Surrogate-model predictions

Task: estimate the ML-estimated HSE06 result for a pair made of a C interstitial defect and a Mg-on-Si substitution (Cᵢ–Mg_Si) in α-quartz silica (P3₂21) (remark: shallow levels aren't counted).
Answer: (+1/0) level relative to the valence band maximum 3.01 eV

Task: estimate the ML-predicted HSE06 result for W on Hf's site next to interstitial K in monoclinic HfO2 (P21/c) (remark: shallow levels aren't counted).
Answer: (+3/+2) level relative to the valence band maximum 2.62 eV

Q: What does ML-estimated HSE06 give for Mn on Ga's site next to Si on N's site in wurtzite GaN (P63mc) (remark: shallow levels aren't counted)?
A: The (+5/+4) level relative to the valence band maximum is 0.04 eV.

Q: What does ML-predicted HSE06 give for O on Zn's site next to a vacancy of In in InGaZnO4 (P2/m) (an ordered alloy) (remark: shallow levels aren't counted)?
A: The (+2/+1) level relative to the valence band maximum is 0.78 eV.

Q: What does estimated HSE06 give for a pair made of a Si-on-O substitution and a Hf-on-Ti substitution (Si_O–Hf_Ti) in antiferrodistortive strontium titanate (remark: shallow levels aren't counted)?
A: The (+4/+2) level relative to the valence band maximum is 2.33 eV.

Task: estimate the ML-HSE06 result for a pair made of a Ni interstitial defect and a Ni interstitial defect (Niᵢ–Niᵢ) in cubic diamond (carbon) (remark: shallow levels aren't counted).
Answer: (+1/0) level relative to the valence band maximum 1.97 eV

Task: estimate the ML-estimated HSE06 result for a pair made of a N-on-C substitution and a Be-on-C substitution (N_C–Be_C) in 4H-silicon carbide (remark: shallow levels aren't counted).
Answer: (+1/0) level relative to the valence band maximum 0.5 eV

Q: What does estimated HSE06 give for a pair made of a C interstitial defect and a Li-on-Be substitution (Cᵢ–Li_Be) in wurtzite beryllium oxide (remark: shallow levels aren't counted)?
A: The (+1/0) level relative to the valence band maximum is 4.01 eV.

Task: estimate the ML-HSE06 result for F on O's site next to interstitial N in monoclinic ZrO2 (P21/c) (remark: shallow levels aren't counted).
Answer: (-1/-2) level relative to the valence band maximum 4.95 eV

Task: estimate the ML-estimated HSE06 result for a pair made of a vacancy on the Ca sublattice and an Y-on-Ca substitution (V_Ca–Y_Ca) in fluorite calcium fluoride (remark: shallow levels aren't counted).
Answer: (+1/0) level relative to the valence band maximum 1.35 eV

Task: estimate the surrogate HSE06 result for a pair made of a Re-on-In substitution and a Mo-on-In substitution (Re_In–Mo_In) in bixbyite indium oxide (remark: shallow levels aren't counted).
Answer: (+3/+2) level relative to the valence band maximum 1.98 eV

Task: estimate the surrogate HSE06 result for a pair made of a Nb-on-Ti substitution and a Fe-on-Ti substitution (Nb_Ti–Fe_Ti) in rutile titanium dioxide (P4₂/mnm) (remark: shallow levels aren't counted).
Answer: (+3/+2) level relative to the valence band maximum 0.19 eV

Q: What does estimated HSE06 give for B on La's site next to Ge on La's site in hexagonal La2O3 (P-3m1) (remark: shallow levels aren't counted)?
A: The (-1/-3) level relative to the valence band maximum is 4.47 eV.

Task: estimate the ML-predicted HSE06 result for a pair made of a H interstitial defect and a B-on-Al substitution (Hᵢ–B_Al) in alpha-alumina (remark: shallow levels aren't counted).
Answer: (-1/-3) level relative to the valence band maximum 7.7 eV

Q: What does estimated HSE06 give for Nb on Mo's site next to Zn on Mo's site in 2H-MoS2 (P63/mmc) (remark: shallow levels aren't counted)?
A: The (-1/-2) level relative to the valence band maximum is 0.72 eV.

Task: estimate the ML-estimated HSE06 result for a pair made of a Ta-on-Zr substitution and an I-on-O substitution (Ta_Zr–I_O) in ordered Hf₀.₅Zr₀.₅O₂ (Pc) (an ordered alloy) (remark: shallow levels aren't counted).
Answer: (-1/-2) level relative to the valence band maximum 4.92 eV

Q: What does ML-estimated HSE06 give for a pair made of an I-on-O substitution and a C-on-O substitution (I_O–C_O) in monoclinic gallium oxide (remark: shallow levels aren't counted)?
A: The (+1/-1) level relative to the valence band maximum is 3.44 eV.

Task: estimate the ML-predicted HSE06 result for Cu on Zn's site next to interstitial vanadium (V, which isn't a vacancy) in wurtzite ZnO (P63mc) (remark: shallow levels aren't counted).
Answer: (+3/+2) level relative to the valence band maximum 0.8 eV

Q: What does ML-HSE06 give for a pair made of a Na interstitial defect and a H interstitial defect (Naᵢ–Hᵢ) in 2H-tungsten diselenide (remark: shallow levels aren't counted)?
A: The (+1/0) level relative to the valence band maximum is 1.2 eV.

Q: What does ML-predicted HSE06 give for a pair made of a La-on-Si substitution and an In-on-Si substitution (La_Si–In_Si) in β-silicon nitride (remark: shallow levels aren't counted)?
A: The (-1/-2) level relative to the valence band maximum is 1.99 eV.

Q: What does ML-HSE06 give for P on Te's site next to Sn on Zn's site in ZnTe (F-43m) (remark: shallow levels aren't counted)?
A: The (+1/-1) level relative to the valence band maximum is 1.3 eV.

Task: estimate the estimated HSE06 result for a pair made of an In-on-Cd substitution and a Hf-on-Cd substitution (In_Cd–Hf_Cd) in sphalerite-type cadmium telluride (remark: shallow levels aren't counted).
Answer: (+3/+1) level relative to the valence band maximum 1.21 eV

Q: What does ML-HSE06 give for La on Ge's site next to Ti on Ge's site in alpha-quartz GeO2 (P3121) (remark: shallow levels aren't counted)?
A: The (+2/+1) level relative to the valence band maximum is 0.51 eV.

Task: estimate the surrogate HSE06 result for a pair made of a F interstitial defect and a Fe-on-Sc substitution (Fᵢ–Fe_Sc) in cubic scandium oxide (Ia3̄) (remark: shallow levels aren't counted).
Answer: (0/-1) level relative to the valence band maximum 1.6 eV